# Output of a DFT surrogate for materials that may not exist (not simulated directly)

When a S-on-K antisite defect (S_K) in K₂Tc₃S₆ (C2/c, #15) is calculated with ML-r²SCAN+rVV10 with HSE06 band edges (remark: further charges may be stable), the charge-state transition level (0/-1) referenced to the VBM is 0.8 eV.
We ran ML-r²SCAN+rVV10 with HSE06 band edges on a vacancy on the La sublattice (V_La) in LaAuS₂ (Pbcm, #57) (remark: further charges may be stable) and found that its charge-state transition level (0/-1) referenced to the VBM is 0.4 eV.
When a Te-on-Cs antisite defect (Te_Cs) in Cs₅InTe₃ (P1, #1) is calculated with ML-HSE (remark: further charges may be stable), the charge-state transition level (0/-1) referenced to the VBM is 0.8 eV.
We ran ML-HSE on O replacing As (O_As) in K₃BAs₂ (C2/c, #15) (remark: further charges may be stable) and found that its charge-state transition level (0/-1) referenced to the VBM is 2.1 eV.